Approximate values: calculated results with some random noise added.

Going by approximate r²SCAN, the upper bound on the 3D migration barrier for In diffusing interstitially in monoclinic aluminum(III) oxide (Al2O3) (C2/m, θ-phase, 3+ charge state) (remark: The r2SCAN search in the smaller supercell gave a path whose top lies 0.5 eV above this path's highest saddle in that same cell; In r2SCAN a form with the displaced host atom further from the guest, or the host further rearranged, lies up to 0.5 eV below the lowest compact form; The r2SCAN search in 100 sites also met a path whose top is at only about 0.8 eV) should be 1.68 eV.
For a system consisting of a F–N defect pair (F_{O}–N_{O}) in polar orthorhombic hafnium(IV) oxide (Pca21) (remark: the host may rearrange around F_O–N_O(+6); F_O–N_O(+6) may not be converged; F_O–N_O(+5) may not be converged), the approximate HSE (+5/+6) thermodynamic transition level below the conduction band edge is 5.07 eV.
If you need the electron barrier height for aluminum antimonide (110) contacted by pentamolybdenum trisilicide (remark: this method failed its lab check), approximate r²SCAN with HSE06 band edges gives about 0.58 eV.
Based on approximate r²SCAN, the interface segregation energy E_seg with respect to bulk Ge for Sb_Ge or Sb_Si at the Si0.5Ge0.5/Ge(001) heterointerface (2D concentration of 0.78×10¹⁴ atoms per cm²) (remark: the alloy is an ordered stand-in) is estimated at about -0.09 eV.
The predicted E_bind (energy released on pairing) for N_{O}^•• + Va_{Ga}^• → (N_{O}–Va_{Ga})^••• for a N–vacancy defect pair (N_{O}–Va_{Ga}) in beta-gallium sesquioxide (C2/m) (remark: N_O–v_Ga can rearrange into a lower defect; v_Ga(+1) can rearrange into a lower defect; the host may rearrange around v_Ga(+1); v_Ga can rearrange into a lower defect), using approximate PBE0, is 6.28 eV.
If you need the hole barrier height for the cubic ZrRu(110)/cubic boron phosphide (110) contact (remark: this method failed a lab check: a barrier's change between two metals on one substrate), approximate r²SCAN+rVV10 with HSE06 band edges gives about 1.46 eV.
If approximate r²SCAN is used for a Be–Cd defect pair (Be_{Ga}–Cd_{Ga}) in wurtzite gallium mononitride (P63mc) (remark: the host may rearrange around Be_Ga–Cd_Ga(+1)), the resulting metastable (0/+1) thermodynamic transition level above the valence band edge is about -0.13 eV.
Result for Bi in place of Ge or Si at the interface of Ge on Si(001) (1.69×10¹⁴ per cm²), approximate r²SCAN level, interface segregation energy E_seg with respect to bulk Si: about -0.1 eV.
For a Cl–F defect pair (Cl_{O}–F_{i}) in monoclinic zirconium(IV) oxide, the metastable (+1/+2) thermodynamic transition level below the conduction band edge at the approximate HSE level of theory is 3.3 eV.
Estimated band offset shift (AlAs − GaAs) for interfacial Fe occupying Al or Ga lattice sites in the AlAs/GaAs(001) heterostructure (2D concentration of 1.56×10¹⁴ atoms per cm²) (approximate HSE): 0.0 eV.
At the approximate HSE level, the E_bind (energy released on pairing) for neutral pair from neutral constituents for an Al–H defect pair (Al_{Zn}–H_{i}) in cubic zinc telluride (ZnTe) (F-43m) is 2.73 eV.
Result for F on O's site next to Fe on Ga's site in β-Ga2O3 (C2/m), approximate r²SCAN level, E_bind (energy released on pairing) for F_{O}^• + Fe_{Ga}′ → (F_{O}–Fe_{Ga})^×: 1.0 eV.
